* orthorhombic ZnSe<sub>2</sub>O<sub>5</sub> [Pbcn, no. 60], substitutional F on the O site (FO): ML-r2SCAN with HSE06 band edges (remark: further charges may be stable) transition level above valence band (+1/0) 2.41 eV
* AlSi3C3N [Pm]: ML-r2SCAN hole mass 0.86 m_e
* Ge<sub>10</sub>As<sub>43</sub>Se<sub>39</sub>S<sub>8</sub> glass: ML-HSE06 (remark: a learned potential made the glass) predicted gap without tail states 2.12 eV
* MgCd(CO3)2 [R-3], O vacancy: ML-HSE06 (remark: further charges may be stable) transition level above valence band (+1/0) 2.41 eV
* La2Al2Si2C [C2/m]: ML-r2SCAN plasma frequency 1.55 eV
* 67.5TiO<sub>2</sub>·19.2Nb<sub>2</sub>O<sub>5</sub>·13.2La<sub>2</sub>O<sub>3</sub> glass: ML-r2SCAN (remark: a learned potential made the glass) static dielectric constant 27.7
* P2/c YTaO4(010) on Pnma Ca2Sn(001): ML-r2SCAN+rVV10 (remark: this method failed a lab check) work of separation 0.82 J/m²
* TiP<sub>2</sub>S<sub>6</sub>(110) [Fdd2]/RbBr(100) [Fm-3m]: ML-r2SCAN+rVV10 with HSE06 band edges valence offset (film less substrate) -0.17 eV